Surrogate-model predictions for known or invented materials (not first-principles results).

Crystal, Method, Remark, Work of separation W_sep [J/m2]
Ag(001) in contact with FeB-type HfSi(210), ML-r2SCAN+rVV10, this method failed a lab check, 2.14
TiN(001) in contact with matlockite-type LaOBr(001), ML-r2SCAN+rVV10, this method failed a lab check, 0.32